{"formula": "triclinic Cs2Li2CoO4", "sg": "#2", "case": "(001) facet", "xc": "ML-r²SCAN+U+rVV10", "surface formation energy [J/m²]": 0.36}
{"formula": "Tl2SeBr6", "sg": "Fm-3m", "case": "(210) surface", "xc": "ML-r²SCAN", "surface formation energy [J/m²]": 0.09}
{"formula": "triclinic K2YUSe4", "sg": "#2", "case": "(10-2) facet", "xc": "ML-r²SCAN+rVV10", "surface formation energy [J/m²]": 0.51}
{"formula": "rhombohedral Zr10Ag2GeN5", "sg": "#146", "case": "(10-17) facet", "xc": "ML-r²SCAN+rVV10", "surface formation energy [J/m²]": 2.03}
{"formula": "TaNiGa", "sg": "Cmcm", "case": "(150) surface", "xc": "ML-r²SCAN", "surface formation energy [J/m²]": 2.27}
{"formula": "FeSe", "sg": "P63mc", "case": "(20-23) surface", "xc": "ML-r²SCAN+rVV10", "surface formation energy [J/m²]": 0.60}
{"formula": "NdMn4Co8Ga3", "sg": "Pm-3m", "case": "(110) surface", "xc": "ML-r²SCAN", "surface formation energy [J/m²]": 1.71}
{"formula": "MgCu16Pd3Au4", "sg": "P21/m", "case": "(001) surface", "xc": "ML-r²SCAN", "surface formation energy [J/m²]": 1.20}
{"formula": "monoclinic RbHgGaTe3", "sg": "#14", "case": "(10-1) facet", "xc": "ML-r²SCAN", "surface formation energy [J/m²]": 0.14}
{"formula": "trigonal ordered Cs1.5Na0.5HgCl4", "sg": "#164", "case": "(01-11) facet", "xc": "ML-r²SCAN+rVV10", "surface formation energy [J/m²]": 0.22}
{"formula": "monoclinic ZnHf2O5", "sg": "#14", "case": "(11-1) facet", "xc": "ML-r²SCAN+rVV10", "surface formation energy [J/m²]": 1.30}
{"formula": "tetragonal BaMg8Hg15Zn8S32", "sg": "#82", "case": "(100) facet", "xc": "ML-r²SCAN", "surface formation energy [J/m²]": 0.45}
{"formula": "Ba2Ca4Se9S", "sg": "Cc", "case": "(13-1) surface", "xc": "ML-r²SCAN+rVV10", "surface formation energy [J/m²]": 0.57}
{"formula": "Nb6RhIn", "sg": "Pm-3", "case": "(221) surface", "xc": "ML-GGA-PBEsol", "surface formation energy [J/m²]": 2.49}
{"formula": "triclinic Sr3Mg2Zn6Cu2As4N4", "sg": "#2", "case": "(01-1) facet", "xc": "ML-r²SCAN", "surface formation energy [J/m²]": 0.81}
{"formula": "monoclinic In3SbTe3", "sg": "#6", "case": "(10-2) facet", "xc": "ML-r²SCAN+rVV10", "surface formation energy [J/m²]": 0.44}